Within ML-DFT (r2SCAN), SrCa2MgF8 (space group P3_1) (at 300 kelvin) is found to have a lattice thermal conductivity without isotope scattering of 2.03 W/(m·K).
TeC2S2 (space group R32) (at 300 kelvin) was studied in ML-r2SCAN+rVV10, where its lattice thermal conductivity without isotope scattering equals 1.71 W/(m·K).
Within ML-r2SCAN+U, LaCrO3 (space group Imma) (at 300 kelvin) is found to have a lattice thermal conductivity without isotope scattering of 5.8 W/(m·K).
Within ML-DFT (r2SCAN), Zn2GaO2N (space group P6_3mc) (temperature: 300) is found to have a Tr(κ_L)/3 of the isotopically pure material at 300 K (BTE, r2SCAN functional) of 57 W/(m·K).
Within ML-r2SCAN+rVV10, MgZnSn2As4 (space group I-4) (at 300 kelvin) is found to have a lattice thermal conductivity without isotope scattering of 12.9 W/(m·K).
Within ML-DFT (r2SCAN), Sr2PtO4 (space group P4322) is found to have a Tr(κ_L)/3 of the isotopically pure material at 300 K (BTE, r2SCAN functional) of 5.1 W/(m·K).
Within ML-r2SCAN+U, KTlNiF6 (space group P-31c) (at 300 kelvin) is found to have a lattice thermal conductivity without isotope scattering of 1.49 W/(m·K).
CaEu3P2At6Pb2 (space group C2) (temperature: 300) was studied in ML-r2SCAN+rVV10, where its Tr(κ_L)/3 of the isotopically pure material at 300 K (BTE, r2SCAN functional) equals 0.54 W/(m·K).
Within ML-r2SCAN+rVV10, Na4CeNp3S8 (space group R-3m) (temperature: 300) is found to have a Tr(κ_L)/3 of the isotopically pure material at 300 K (BTE, r2SCAN functional) of 3.21 W/(m·K).
Within ML-DFT (r2SCAN), Ca3LaAlO6 (space group R-3c) (at 300 kelvin) is found to have a lattice thermal conductivity without isotope scattering of 2.59 W/(m·K).
Y2MgZnSe5 (space group P4/mmm) (at 300 kelvin) was studied in ML-DFT (r2SCAN), where its lattice thermal conductivity without isotope scattering equals 2.65 W/(m·K).
Within ML-DFT (r2SCAN), CdInO(BO3) (space group P-1) is found to have a Tr(κ_L)/3 of the isotopically pure material at 300 K (BTE, r2SCAN functional) of 4.6 W/(m·K).
Ti4SnGeTe2Ir4 (space group P3) (temperature: 300) was studied in ML-DFT (r2SCAN), where its Tr(κ_L)/3 of the isotopically pure material at 300 K (BTE, r2SCAN functional) equals 10.1 W/(m·K).
CaB2C6 (space group Fmm2) (temperature: 300) was studied in ML-r2SCAN+rVV10, where its Tr(κ_L)/3 of the isotopically pure material at 300 K (BTE, r2SCAN functional) equals 68 W/(m·K).
Ca3Mn2O7 (space group I4/mmm) (at 300 K) was studied in ML-r2SCAN+U, where its lattice thermal conductivity without isotope scattering equals 7.1 W/(m·K).
FeP2 (space group Pnnm) (at 300 K) was studied in ML-DFT (r2SCAN), where its lattice thermal conductivity without isotope scattering equals 79 W/(m·K).
Within ML-r2SCAN+rVV10, SnGeSeS (space group Pmc2_1) (temperature: 300) is found to have a Tr(κ_L)/3 of the isotopically pure material at 300 K (BTE, r2SCAN functional) of 2.28 W/(m·K).
Ca2AlTaO6 (space group P21/c) (at 300 K) was studied in ML-DFT (r2SCAN), where its lattice thermal conductivity without isotope scattering equals 6.8 W/(m·K).
Cu3Al4PS6 (space group R3) was studied in ML-DFT (r2SCAN), where its Tr(κ_L)/3 of the isotopically pure material at 300 K (BTE, r2SCAN functional) equals 6.6 W/(m·K).
Y3V8Cr3Cd8O40 (space group Pc) (at 300 K) was studied in ML-DFT (r2SCAN), where its lattice thermal conductivity without isotope scattering equals 1.37 W/(m·K).
Within ML-DFT (r2SCAN), BaHgB12O8N8 (space group C2) (temperature: 300) is found to have a Tr(κ_L)/3 of the isotopically pure material at 300 K (BTE, r2SCAN functional) of 8.5 W/(m·K).
CaC2O2N2 (space group R3c) (at 300 kelvin) was studied in ML-DFT (r2SCAN), where its lattice thermal conductivity without isotope scattering equals 1.08 W/(m·K).
Sn2Ge3PbC6 (space group P-1) was studied in ML-DFT (r2SCAN), where its Tr(κ_L)/3 of the isotopically pure material at 300 K (BTE, r2SCAN functional) equals 21.2 W/(m·K).
Within ML-DFT (r2SCAN), TbCuS2 (space group P21/c) (at 300 K) is found to have a lattice thermal conductivity without isotope scattering of 1.85 W/(m·K).
Within ML-r2SCAN+rVV10, Ba2MnTe3 (space group P2_13) (at 300 kelvin) is found to have a lattice thermal conductivity without isotope scattering of 0.76 W/(m·K).
Ge2Si2O7 (space group P2_1) (at 300 kelvin) was studied in ML-r2SCAN+U, where its lattice thermal conductivity without isotope scattering equals 3.4 W/(m·K).
BaFeTeO6 (space group P312) (at 300 kelvin) was studied in ML-DFT (r2SCAN), where its lattice thermal conductivity without isotope scattering equals 4.7 W/(m·K).
K2InGaSn8 (space group P1) (temperature: 300) was studied in ML-DFT (r2SCAN), where its Tr(κ_L)/3 of the isotopically pure material at 300 K (BTE, r2SCAN functional) equals 0.50 W/(m·K).
Mg4NiO5 (space group C2/m) (at 300 K) was studied in ML-r2SCAN+U, where its lattice thermal conductivity without isotope scattering equals 27.2 W/(m·K).
Within ML-r2SCAN+rVV10, Cs2NaInSb2 (space group Cmce) is found to have a Tr(κ_L)/3 of the isotopically pure material at 300 K (BTE, r2SCAN functional) of 1.00 W/(m·K).
Within ML-DFT (r2SCAN), Sr4P6ON12 (space group I-43m) (at 300 kelvin) is found to have a lattice thermal conductivity without isotope scattering of 4.5 W/(m·K).
Within ML-DFT (r2SCAN), Be7ZnMo4O16 (space group I-42d) (temperature: 300) is found to have a Tr(κ_L)/3 of the isotopically pure material at 300 K (BTE, r2SCAN functional) of 20.6 W/(m·K).